Estimates for ideal, clean interfaces

ML-estimated r2SCAN+rVV10 predicts that the Cmcm TiSi2 (001)/P42/mnm IrO2 (110) interface has a work of interfacial separation of 3.42 J/m².

ML-estimated r2SCAN+rVV10 predicts that Cmmm Ta5B6(010) on Pnma PdGe(101) has a work of interfacial separation of 3.22 J/m².

ML-estimated r2SCAN+rVV10 gives P63/mmc Co(0001) on I41/amd Mg2NF(100) (remark: this method failed a lab check: work of separation) a work of interfacial separation of 1.55 J/m².

ML-estimated r2SCAN+rVV10 gives P63/mmc Nd(0001) on Pm-3m LiTl(110) a work of interfacial separation of 1.55 J/m².

ML-estimated r2SCAN+rVV10 predicts that the P-3m1 BaMg2P2 (0001)/Fm-3m LiCl (100) interface has a work of interfacial separation of 0.52 J/m².

ML-estimated r2SCAN+rVV10 gives the Fd-3m LaNi2 (110)/Fm-3m Pd (100) interface a work of interfacial separation of 3.86 J/m².

ML-estimated r2SCAN+rVV10 predicts that I4/mmm Ca4As2O(001) on C2/m Al2O3(100) has a work of interfacial separation of 0.47 J/m².

ML-estimated r2SCAN+rVV10 predicts that the P21/m TaSe3 (001)/Fm-3m PbF2 (110) interface (remark: this method failed a lab check: work of separation) has a work of interfacial separation of 0.26 J/m².

ML-estimated r2SCAN+rVV10 predicts that P21/c Pt5Se4(001) on R-3c Ni3C(10-14) has a work of interfacial separation of 2.84 J/m².

ML-estimated r2SCAN+rVV10 gives the P4/mmm NbRu (111)/Fm-3m PtIn2 (110) interface a work of interfacial separation of 3.13 J/m².

ML-estimated r2SCAN+rVV10 predicts that Fm-3m YH2(111) on Pm-3n V3Si(111) has a work of interfacial separation of 2.79 J/m².

ML-estimated r2SCAN+rVV10 predicts that the Pm-3m PaIr3 (100)/P6222 NbSi2 (0001) interface has a work of interfacial separation of 5.09 J/m².

ML-estimated r2SCAN+rVV10 gives the Pnma Ru2Si (010)/I4/m Zr5Te4 (110) interface a work of interfacial separation of 2.04 J/m².

ML-estimated r2SCAN+rVV10 predicts that the P63/mmc Cd (0001)/Fd-3m LuIr2 (111) interface has a work of interfacial separation of 2.64 J/m².

ML-estimated r2SCAN+rVV10 predicts that Pt(111) on Ta2C(01−12) (anti-CdI2 structure) (remark: this method has passed no lab check, and failed one on pairs that react) has a work of separation (WoS) of 5.04 J/m².

ML-estimated r2SCAN+rVV10 predicts that the Pm-3m RuAl (100)/Pnma Ba3GeO (010) interface (remark: this method failed a lab check: work of separation) has a work of interfacial separation of 1.59 J/m².

ML-estimated r2SCAN+rVV10 gives the Pnma Ca2GeO4 (010)/P63mc ZnO (11-20) interface a work of interfacial separation of 1.21 J/m².

ML-estimated r2SCAN+rVV10 gives Fm-3m NiSi2(110) on Pm-3m MgPd(110) a work of interfacial separation of 2.58 J/m².

ML-estimated r2SCAN+rVV10 gives the P63/mmc Ti3Al (0001)/P-3m1 Sc2C (10-10) interface a work of interfacial separation of 2.55 J/m².

ML-estimated r2SCAN+rVV10 predicts that the I4/mmm WSi2 (001)/Fm-3m Co (110) interface has a work of interfacial separation of 4.18 J/m².

ML-estimated r2SCAN+rVV10 predicts that the Cmcm BaPd (111)/Im-3m V (110) interface has a work of interfacial separation of 2.4 J/m².

ML-estimated r2SCAN+rVV10 gives the P4/nmm Ta2Se (001)/Fm-3m PrN (100) interface (remark: this method failed a lab check: work of separation) a work of interfacial separation of 0.57 J/m².

ML-estimated r2SCAN+rVV10 predicts that Fm-3m Pb(100) on P42/mnm ZnF2(100) (remark: this method failed a lab check: work of separation) has a work of interfacial separation of 0.43 J/m².

ML-estimated r2SCAN+rVV10 predicts that the Pm-3m NbIr3 (110)/P213 RuSi (110) interface (remark: this method failed a lab check: work of separation) has a work of interfacial separation of 5.03 J/m².